A fitted model's guesses:

Task: estimate the ML-r²SCAN+rVV10 with HSE06 band edges result for BAs(110) (F-43m) covered by SrSe(100) (Fm-3m), lattice match 3.
Answer: hole barrier from SrSe into BAs -0.28 eV

Q: What does ML-r²SCAN+rVV10 with HSE06 band edges give for ZrS2 monolayer in contact with Ir(100) (remark: this method failed a lab check)?
A: The ΦBn is 0.75 eV.

Task: estimate the ML-r²SCAN+rVV10 result for amorphous S68Ca32 oxynitride with 33% N (remark: a learned potential made the glass).
Answer: density (d) 3.17 g/cm3

Q: What does ML-r2SCAN give for a-SiO2/(Y,Nb)Ox/a-HfO2 (Y:Nb = 75:25 in the interlayer) (remark: a learned potential made the glass; this method failed a lab check; the HfO2 is largely crystalline)?
A: The threshold voltage shift ΔVth is -0.284 V.

Task: estimate the ML-r²SCAN+rVV10 result for amorphous hafnium lutetium oxynitride (Lu/(Hf+Lu) = 0.5, N/(N+O) = 0.15) (remark: a learned potential made the glass).
Answer: ΔEf -3.43 eV/atom

Task: estimate the ML-DD-r²SCANH with spin-orbit coupling result for C15H16N2O4 in P-1.
Answer: predicted bandgap energy 4.71 eV

Q: What does ML-HSE06 + SOC give for Si1−xGex (x = 0.53125)/Si1−xGex (x = 0.0625), strained to Si0.6875Ge0.3125 (001) (remark: this method failed a lab check)?
A: The electron barrier from Si0.46875Ge0.53125 into Si0.9375Ge0.0625 is -0.34 eV.

Q: What does ML-r²SCAN+rVV10 with HSE06 band edges give for a TaP(101) (I41md) contact to Cs2PtC2(10-10) (P-3m1) (remark: this method failed a lab check)?
A: The ΦBn is 1.43 eV.

Task: estimate the ML-vdW-DF3-opt2 result for LuOF in R-3m.
Answer: formation enthalpy -3.86 eV/atom

Q: What does ML-r²SCAN+rVV10 with HSE06 band edges give for GeSe(100) (Pnma) covered by CuGaS2(101) (I-42d)?
A: The hole barrier from CuGaS2 into GeSe is -0.47 eV.

Task: estimate the ML-r2SCAN result for Ga3 Lu1 O6 in P-3.
Answer: electron band mass 0.31 m_e

Task: estimate the ML-r²SCAN+U result for Fe2 Mg1 O8 Zn4 in R3m.
Answer: G 49 GPa